amorphous silicon hafnium scandium oxynitride (Hf/(Si+Hf+Sc) = 0.23, Sc/(Si+Hf+Sc) = 0.2, N/(N+O) = 0.19) by ML-r²SCAN (remark: a learned potential made the glass) -> ε(0) 10
amorphous Si52B19Ti16La13 oxide by ML-r²SCAN (remark: a learned potential made the glass) -> ε(0) 8
amorphous Ge44Si36Mo20 oxynitride with 9% N by ML-r²SCAN (remark: a learned potential made the glass) -> ε(0) 6.3
amorphous Ge0.61Ca0.39O1.61 by ML-r²SCAN (remark: a learned potential made the glass) -> ε(0) 10
amorphous Zr0.63La0.18Ti0.19O1.91 by ML-r²SCAN (remark: a learned potential made the glass) -> ε(0) 25
amorphous Si0.63Y0.23La0.14O1.81 by ML-r²SCAN (remark: a learned potential made the glass) -> ε(0) 10
amorphous B0.69Si0.24P0.07O1.69 by ML-r²SCAN (remark: a learned potential made the glass) -> ε(0) 3.7
amorphous Si34B14Ta37C15 at 2.525 g/cm³ by ML-r²SCAN (remark: a learned potential made the glass) -> ε(0) 18
amorphous Se0.56Ge0.28Ga0.16 by ML-r²SCAN (remark: a learned potential made the glass) -> ε(0) 16
amorphous Al0.75Hf0.18Sr0.07O1.55 by ML-r²SCAN (remark: a learned potential made the glass) -> ε(0) 11
amorphous Zr0.43Te0.38Al0.19O1.9 by ML-r²SCAN (remark: a learned potential made the glass) -> ε(0) 17
amorphous Ca44Zr40Mo16 oxide by ML-r²SCAN (remark: a learned potential made the glass) -> ε(0) 18